A fitted model's guesses for materials that may not exist (not calculations)

1. trigonal Mg3HfPt2O9 in P-3m1, trigonal: ML-DFT-r2SCAN ion-clamped dielectric constant 5.34
2. monoclinic Ca(FO3)2·H2O in P21/c, monoclinic: ML-r2SCAN0 ion-clamped dielectric constant 2.09
3. Sm10Mn5Zn2Rh3O30 in C2/m: ML-DFT-HSE06 ion-clamped dielectric constant 5.84
4. orthorhombic SrTeS3 in Pna21, orthorhombic: ML-r2SCAN and r2SCAN+rVV10 ion-clamped dielectric constant 6.71
5. cubic SrYSbSe in I-43m, cubic: ML-DFT-HSE06 ion-clamped dielectric constant 9.0
6. monoclinic Fe5Ge3O12 in Cc, monoclinic: ML-r2SCAN+U and HSE06 ion-clamped dielectric constant 4.31
7. orthorhombic CaCrF5 in P212121, orthorhombic: ML-HSE06, on the structure from r2SCAN ion-clamped dielectric constant 2.16
8. triclinic In2SnSe5 in P1, triclinic: ML-DFT-HSE06 ion-clamped dielectric constant 6.30
9. rhombohedral CaPbO3 in R-3, rhombohedral: ML-DFT-r2SCAN optical dielectric constant calculated with r2SCAN 4.42
10. MnGeSi2N5 in C2/m: ML-DFT-r2SCAN optical dielectric constant calculated with r2SCAN 5.30
11. tetragonal Cu2CrS4 in I-42m, tetragonal: ML-DFT-HSE06 ion-clamped dielectric constant 7.60
12. orthorhombic AgBiPuS4 in Imma, orthorhombic: ML-DFT-HSE06 ion-clamped dielectric constant 8.2